This document contains no calculations or measurements, only machine-learned estimates of what each named method would give. Some random noise has been added.

Evaluating the relaxed interfacial work of separation for the In(101)/MoN(0001) (δ-MoN structure) interface after the addition of S impurities at 1.1e15 cm⁻² (remark: not checked against measurements) with ML-estimated r2SCAN gives 1.1 J/m2.
What does ML-estimated HSE06 give for the neutral-pair binding energy of P occupying one C site adjacent to a single Sn atom replacing C in diamond? -2.1 eV.
The value we adopt for the ML-estimated r2SCAN dopant segregation energy of Bi at a site normally held by Si at the interface that SiGe(110) forms with ScNi5 (remark: an idealized interface) is -0.89 eV.
Using ML-estimated HSE06, we find that the pair binding strength (energy by which the neutral pair lies below its separate neutral constituents) for interstitial Mo directly beside Mg on the Ce sublattice in CeO2 (Fm-3m) is 4.10 eV.
With ML-estimated r2SCAN, the segregation energy (negative when the best interface site is more stable than a site inside the semiconductor) for Sn on a host lattice site at the plane of contact between GdSi2 and Si(001) (remark: an idealized interface) is about -0.33 eV.
For monolayer MoS2 containing an extra Pt atom on the monolayer and the Y-on-Mo substitution as nearest neighbours (remark: all defects neutral), we find the ML-estimated HSE06 defect-pair binding energy to be 2.3 eV.
Property: relaxed work of separation (impurity left on the energetically preferred surface); system: the Pb(111)/X1 oxyorthosilicate-type La2SiO5(100) interface with F at a coverage of 1.40 ML (remark: this method failed a lab check: a work of adhesion's change between two substrates); ML-estimated r2SCAN+rVV10 value: 1.4 J/m2.
For the neutral-pair binding energy of Bi at a site normally held by O and P on the O sublattice side by side in In2O3 (Ia-3), ML-estimated HSE06 yields about 0.0 eV.
For a system consisting of CaWO4(001) (scheelite structure) coated with Ir(111), with 0.38 ML of C at the boundary (remark: this method failed a lab check: a work of adhesion's change between two substrates), the ML-estimated r2SCAN+rVV10 separation energy per unit area (after relaxation, impurity kept on the side that minimizes the energy) is about 0.4 J/m2.
The table lists the ML-estimated r2SCAN segregation energy (final minus initial energy as the dopant leaves the semiconductor interior for the best interface site) for a single Ru interstitial in the interfacial region of Ni3Ge (Cu3Au type)/Si(110) (remark: an idealized interface) as about -2.18 eV.
The ML-estimated r2SCAN number for the impurity-modified work of separation of the NiAl(110)/B-ended aluminium diboride-type ZrB2(0001) stack with S at 9.2 atoms per nm² between the layers (remark: not checked against measurements) is 0.4 J/m2.
In ML-estimated r2SCAN, the interface segregation energy associated with the C interstitial at the boundary between Si(110) and a film of Zr5Ge3 (remark: an idealized interface) is -2.69 eV.
For the dopant segregation energy (best interface site relative to the semiconductor interior, negative if the interface is preferred) for one Sn atom in place of a host Si atom at an interface site in the NiAl/Si(110) stack (remark: an idealized interface), the ML-estimated r2SCAN value is -0.19 eV.
For the nearest-neighbour pair of substitutional La on the Sr site and Nb occupying one Sr site in tetragonal SrTiO3, ML-estimated HSE06 gives the binding energy (energy released when two neutral defects form a neutral pair) as 0.3 eV.
We report the ML-estimated HSE06 neutral binding energy (referenced to the two isolated neutral defects, positive if pairing is favoured) for the Cl_O substitutional defect in the first coordination shell of an extra Ru atom between lattice sites in bixbyite In2O3 as -0.4 eV.
ML-estimated HSE06 binding energy (drop in energy from two distant neutral defects to one neutral pair) for one O atom in an interstitial position and Mo at an interstitial site on neighbouring sites in bulk 2H-WSe2: 1.7 eV.
For the association energy (energy released on pairing, with all species neutral) for the first-neighbour pair formed by substitutional Br on the O site and substitutional S on the O site in β-Ga2O3, the ML-estimated HSE06 value is -1.16 eV.
